Estimates for ideal, clean interfaces

Within ML-estimated r²SCAN+rVV10, Ce(001) deposited on HfO$_2$(001) (tetragonal zirconia type) (remark: this method failed a lab check: a work of adhesion's change between two substrates) is found to have a work of separation of 1.99 J/m².
the TaB(001)/trigonal La$_2$O$_3$(0001) interface was studied in ML-estimated r²SCAN+rVV10 (remark: this method failed a lab check: work of separation), where its work of separation equals 1.85 J/m².
Within ML-estimated r²SCAN+rVV10, the NdCd(110)/GdScO$_3$(100) interface (remark: this method failed a lab check: work of separation) is found to have a work of separation of 1.76 J/m².
the cubic TaN(100)/Y$_4$C$_5$(010) interface was studied in ML-estimated r²SCAN+rVV10, where its work of separation equals 2.64 J/m².